Crystal; Space group; Method; Onset of direct absorption at 1 per μm [eV]
In4BrF3; Pmm2; ML-r2SCAN+rVV10 shifted to the HSE06 gap; 1.84
C3H7MgNO7; #19; ML-r2SCAN+rVV10 shifted to the HSE06 gap; 6.72
C5H3AgN6; #14; ML-r2SCAN+rVV10 shifted to the HSE06 gap; 2.98
CaHf2PN5; #140; ML-r2SCAN shifted to the HSE06 gap; 3.13
scheelite-type SrZnF4; -; ML-r2SCAN shifted to the HSE06 gap; 7.84
Ca2Al5F19; #12; ML-r2SCAN shifted to the HSE06 gap; 9.88
KNa4FeO4; Pbca; ML-r2SCAN+U shifted to the HSE06 gap; 3.85
TlLa(PO4)2; #119; ML-r2SCAN shifted to the HSE06 gap; 3.90
Co3TmFeS6; #176; ML-r2SCAN+U shifted to the HSE06 gap; 1.73
Ba2InO3F; P4/nmm; ML-r2SCAN shifted to the HSE06 gap; 4.56
C12H14HgN5O4; #2; ML-r2SCAN+rVV10 shifted to the HSE06 gap; 4.05
Cu3Mo2O9; #2; ML-r2SCAN shifted to the HSE06 gap; 3.48
Pb3NiInO6; C2/c; ML-r2SCAN+U shifted to the HSE06 gap; 1.78
KAgC9P3F5; P21/c; ML-r2SCAN shifted to the HSE06 gap; 4.11
Na7TlCl8; #225; ML-r2SCAN shifted to the HSE06 gap with spin–orbit coupling; 4.71
Li2PbGeS4; #121; ML-r2SCAN shifted to the HSE06 gap with spin–orbit coupling; 2.38
Nd2MnPdO6; P21/c; ML-r2SCAN shifted to the HSE06 gap; 1.90
K8U3InCl24; P-31m; ML-r2SCAN+rVV10 shifted to the HSE06 gap; 2.96
Sr4ScTaO8; #65; ML-r2SCAN+U shifted to the HSE06 gap; 5.29
Mg30ZnCoO32; #123; ML-r2SCAN+U shifted to the HSE06 gap; 6.20
C3H3MnNaO6; #198; ML-r2SCAN+U shifted to the HSE06 gap; 5.26
C4H6ClYO6; #62; ML-r2SCAN+rVV10 shifted to the HSE06 gap; 6.30
C12H12N2O2S; #2; ML-r2SCAN+rVV10 shifted to the HSE06 gap; 3.52
La2ZnNiO6; #14; ML-r2SCAN+U shifted to the HSE06 gap; 2.62
Sr2MnP2; #72; ML-r2SCAN shifted to the HSE06 gap; 1.96
SrAgScF6; #102; ML-r2SCAN shifted to the HSE06 gap; 6.01
MgMnF6; R-3; ML-r2SCAN+U shifted to the HSE06 gap; 5.35
MnScGaS3; #62; ML-r2SCAN shifted to the HSE06 gap; 1.90
HgMg2SeS2; #35; ML-r2SCAN+rVV10 shifted to the HSE06 gap; 2.61
LiAgMnCl4; Imma; ML-r2SCAN+U+rVV10 shifted to the HSE06 gap; 4.84
Sr2MnSbO6; #87; ML-r2SCAN shifted to the HSE06 gap; 2.77
Ga(SeH)Se; #33; ML-r2SCAN shifted to the HSE06 gap; 3.06